# Estimates from a network trained on simulations

With ML-DFT (r2SCAN), we obtain for CsTl(SeO4)2 (space group R-3) (T/K = 300) a lattice thermal conductivity κl in the c direction of 0.62 W/m·K.